Machine-learning estimates, not calculations

We ran ML-estimated r2SCAN on Zr migration by the interstitial mechanism in GaN (space group P63mc) (wurtzite, charge +4) and found that its migration energy is 1.71 eV.
When the nearest-neighbour configuration of Li occupying one Zr site and Ge occupying one Zr site in monoclinic ZrO2 is calculated with ML-HSE06, the binding energy, neutral complex from neutral partners is 0.75 eV.
We ran ML-estimated HSE06 on an extra Cu atom between lattice sites and one Li atom in an interstitial position on neighbouring sites in monoclinic HfO2 (space group P21/c) and found that its reaction energy gain for Cu_i(-1) + Li_i(+1) → Cu_i–Li_i(0) is 0.67 eV.
We ran estimated HSE06 on a complex of an extra, interstitial Cr atom and a H interstitial in zinc-blende SiGe (space group F-43m) (an ordered alloy) (remark: shallow levels aren't counted) and found that its +1/0 level relative to the VBM is 0.51 eV.
We ran ML-predicted HSE06 on B on Si's site next to W on Si's site in orthorhombic Si2N2O (remark: shallow levels aren't counted) and found that its CBM-referenced depth of ε(-2/-3) is 0.04 eV.
We ran surrogate HSE06 on the 1NN complex of Te substituting for As with interstitial Cl in zinc-blende AlAs (space group F-43m) and found that its energy gain upon Te_As(+1) + Cl_i(+1) → Te_As–Cl_i(+2) is -0.33 eV.
We ran ML-estimated HSE06 on the Ti-on-C substitution with one Fe atom in place of a host C atom as its nearest neighbour in 4H-SiC (remark: shallow levels aren't counted) and found that its 0/-1 ionization level above the VBM is 2.16 eV.
We ran ML-HSE06 on Be on Al's site next to Li on Al's site in α-Al2O3 and found that its association energy for Be_Al(-1) + Li_Al(-2) → Be_Al–Li_Al(-3) is -0.94 eV.
When migration of interstitial Y in BN (space group F-43m) (zinc-blende, charge +1) is calculated with estimated r2SCAN, the activation energy for migration is 1.74 eV.
When the nearest-neighbour pair of interstitial N and Zn on the In sublattice in bixbyite In2O3 (space group Ia-3) is calculated with estimated HSE06, the binding energy evaluated at the host's own trapped hole's level is 1.14 eV.
When Mg on Zn's site next to Si on O's site in wurtzite ZnO (space group P63mc) is calculated with estimated HSE06 (remark: shallow levels aren't counted), the +2/+1 thermodynamic level (from VBM) is 1.04 eV.
We ran ML-HSE06 on Al in place of one Si atom next to a Ga_Si substitution in silicon and found that its neutral binding energy is 0.6 eV.